ML-r2SCAN with HSE06 band edges gives an Er5Ga3/ZnSe(001) Schottky junction (remark: this method failed a lab check; 4f levels left out) a φBn of 0.4 eV.
ML-r2SCAN with HSE06 band edges predicts that a TiFe/β-Ga2O3(100) Schottky junction (remark: this method failed a lab check) has a φBn of 0.0 eV.
ML-r2SCAN with HSE06 band edges gives Fe on β-Ga2O3(001) (remark: this method failed a lab check) a φBn of 0.6 eV.
ML-r2SCAN with HSE06 band edges predicts that a Hf2Si/diamond(111) Schottky junction (remark: this method failed a lab check) has a φBn of 4.1 eV.
ML-r2SCAN with HSE06 band edges predicts that a Mo3P/In2AsP(001) Schottky junction (remark: this method failed a lab check) has a φBn of 0.0 eV.
ML-r2SCAN with HSE06 band edges gives a TiTe/SiGe(100) Schottky junction (remark: this method failed a lab check) a φBn of 0.6 eV.
ML-r2SCAN with HSE06 band edges predicts that a PtBi/O-terminated diamond(100) Schottky junction (remark: this method failed a lab check) has a φBn of 2.7 eV.
ML-r2SCAN with HSE06 band edges gives a RuO2/c-BN(001) Schottky junction (remark: this method failed a lab check) a φBn of 4.3 eV.
ML-r2SCAN with HSE06 band edges predicts that a Zr5Si3/β-Ga2O3(-201) Schottky junction (remark: this method failed a lab check) has a φBn of -0.2 eV.
ML-r2SCAN with HSE06 band edges predicts that Au3In on AlP(001) (remark: this method failed a lab check) has a φBn of 1.0 eV.
ML-r2SCAN with HSE06 band edges gives a Ca5Ge3/GaP(110) Schottky junction (remark: this method failed a lab check) a φBn of 1.2 eV.
ML-r2SCAN with HSE06 band edges predicts that a Re2P/In2AsP(110) Schottky junction (remark: this method failed a lab check) has a φBn of -0.2 eV.